Surrogate-model predictions

monoclinic HfO2, first-neighbour pair formed by an extra O atom between lattice sites and K occupying one Hf site / ML-HSE06 (remark: shallow levels aren't counted) / location of ε(+1/0) above the valence band edge: 1.09 eV
HfZrO4 in Pc, nearest-neighbour pair of the Mg-on-Zr substitution and the Ca-on-Zr substitution, an ordered alloy / surrogate HSE06 (remark: shallow levels aren't counted) / ε(-2/-4) referenced to the valence band edge: 1.84 eV
β-Si3N4, complex of Ta on the Si sublattice and Ti occupying one Si site at nearest-neighbour separation / ML-estimated HSE06 (remark: shallow levels aren't counted) / 0/-1 charge-state transition energy above the VBM: 4.11 eV
rhombohedral LaAlO3 in R-3c, nearest-neighbor pair of scandium substituting for lanthanum and lithium in place of one aluminum atom / ML-estimated HSE06 (remark: shallow levels aren't counted) / (+2/+1) level measured from the valence band maximum: 0.25 eV
wurtzite AlN, substitutional Sn on the Al sublattice next to W substituting for Al / estimated HSE06 (remark: shallow levels aren't counted) / transition level above valence band (-1/-2): 5.24 eV
4H-SiC, nearest-neighbor pair of interstitial Cr and Sb replacing a Si atom / ML-predicted HSE06 (remark: shallow levels aren't counted) / transition level above valence band (+1/0): 2.44 eV
monoclinic ZrO2, Al on Zr's site next to Te on O's site / surrogate HSE06 (remark: shallow levels aren't counted) / E(+1/-1) − E_VBM: 2.29 eV
anatase TiO2 in I41/amd, complex of one Mn atom in an interstitial position and the Y_Ti substitutional defect at nearest-neighbour separation / estimated HSE06 (remark: shallow levels aren't counted) / ε(+3/+2) above the valence band maximum: 1.76 eV
Si2N2O in Cmc21, nearest-neighbor pair of a Mn_i interstitial and a Zr_Si substitution / ML-predicted HSE06 (remark: shallow levels aren't counted) / transition level for +2/+1 relative to the VBM: 1.77 eV
alpha-SnO in P4/nmm, Fe occupying one Sn site and a single Be atom replacing Sn side by side / surrogate HSE06 (remark: shallow levels aren't counted) / position of the +1/0 level above the VBM: 0.27 eV
rutile GeO2 in P42/mnm, extra, interstitial Mn atom beside a Fe_i interstitial / ML-HSE06 (remark: shallow levels aren't counted) / thermodynamic +2/+1 level above the valence band: 2.71 eV
wurtzite BeO, interstitial Cu atom as a nearest neighbour of a vacancy left by a missing O atom / ML-estimated HSE06 (remark: shallow levels aren't counted) / location of ε(+2/+1) above the valence band edge: 2.8 eV
wurtzite GaN in P63mc, Fe_Ga-Mn_Ga complex / ML-HSE06 (remark: shallow levels aren't counted) / 0/-1 ionization level above the VBM: 1.59 eV
molybdenite (MoS2) in P63/mmc, interstitial Li beside a Ni atom occupying a Mo site / ML-predicted HSE06 (remark: shallow levels aren't counted) / location of ε(+1/0) above the valence band edge: 0.06 eV
low quartz (SiO2), substitutional P on the Si site and a single Cu interstitial on neighbouring sites / estimated HSE06 (remark: shallow levels aren't counted) / 0/-2 charge-state transition energy above the VBM: 7.15 eV
θ-Al2O3, Ca_Al-Hf_Al pair / ML-estimated HSE06 (remark: shallow levels aren't counted) / transition level above valence band (-1/-2): 6.15 eV
cubic BAs in F-43m, first-neighbour pair formed by the V_As defect and Ca on the B sublattice / surrogate HSE06 (remark: shallow levels aren't counted) / thermodynamic +1/0 level above the valence band: 0.34 eV
zircon-type HfSiO4, Cl on O's site next to Ti on Si's site / estimated HSE06 (remark: shallow levels aren't counted) / ε(+2/+1) − E_V: 0.27 eV
zinc-blende ZnSe in F-43m, complex of beryllium at a zinc site and substitutional tantalum on the zinc sublattice / surrogate HSE06 (remark: shallow levels aren't counted) / location of ε(+1/0) above the valence band edge: 2.23 eV
cubic CdTe, complex of a single N interstitial and the Cd monovacancy at nearest-neighbour separation / surrogate HSE06 (remark: shallow levels aren't counted) / ε(+1/0) − E_V: 0.26 eV
beta-Ga2O3 in C2/m, K on Ga's site next to Sr on Ga's site / ML-HSE06 (remark: shallow levels aren't counted) / ε(-1/-2) above the valence band maximum: 2.01 eV
2H-WS2 in P63/mmc, S vacancy beside Y substituting for W / ML-HSE06 (remark: shallow levels aren't counted) / E(0/-1) − E_VBM: 0.59 eV
ZB InP, 1NN complex of one Li atom in place of a host In atom with a single P atom replacing In / estimated HSE06 (remark: shallow levels aren't counted) / ε(+1/0) − E_V: 0.04 eV
cubic Y2O3, Nb_Y-Zr_Y complex / ML-predicted HSE06 (remark: shallow levels aren't counted) / transition level for +3/+2 relative to the VBM: 3.31 eV
diamond, Si_C substitutional defect and B occupying one C site on neighbouring sites / estimated HSE06 (remark: shallow levels aren't counted) / transition level above valence band (0/-1): 1.66 eV